Source of all values: a machine-learned model estimating the named method's output, not calculations or measurements. Some random noise has been added.

The ML-estimated r2SCAN+rVV10 number for the relaxed film-substrate work of separation of the Mo(110)-on-HfO2(111) (baddeleyite structure) interface carrying N at an areal density of 10.3 nm^-2 (remark: this method failed a lab check: a work of adhesion's change between two substrates) is 0.80 J/m2.
Here the pair binding energy (energy of the isolated neutral defects minus that of the neutral pair) for P substituting for O and one F atom in place of a host O atom on neighbouring sites in quartz-type GeO2 is given by ML-estimated HSE06 as 3.31 eV.
In this work, the work of separation (relaxed separated slabs minus the joined interface, per unit area, with the impurity on its preferred side) for the Ta(110)/rock salt-type ZrN(001) interface after the addition of 1.1e15 F atoms per square centimetre (remark: not checked against measurements) at the ML-estimated r2SCAN level is 1.2 J/m².
Entry for SnO2 (P42/mnm) with Al at a site normally held by Sn sitting right next to substitutional Hf on the Sn site: ML-estimated HSE06 binding energy (cost of moving the two defects far apart, all species neutral) = about 0.35 eV.
The ML-estimated HSE06 value of the pair binding strength (energy by which the neutral pair lies below its separate neutral constituents) for silicon containing interstitial Al and Pt occupying one Si site as nearest neighbours is 2.6 eV.
We consider the P-on-Ge substitution at the Ge(001) face beneath a layer of Ti5Si3 (remark: an idealized interface), for which the ML-estimated r2SCAN minimum segregation energy (interface minus semiconductor interior, at the most favourable site) is about -2.2 eV.
The relaxed separation energy per unit area that ML-estimated r2SCAN+rVV10 assigns to the Ga(010)/WSi2(101) (molybdenum disilicide structure) junction incorporating 1.1e15 Cl atoms per square centimetre (remark: this method has passed no lab check, and failed one on pairs that react) is about 0.65 J/m².
The ML-estimated r2SCAN segregation energy (dopant energy at the best interface site minus that inside the semiconductor) for B occupying one Si site at the buried interface of Pt2Si-covered Si(111) (remark: an idealized interface) is 0.7 eV.
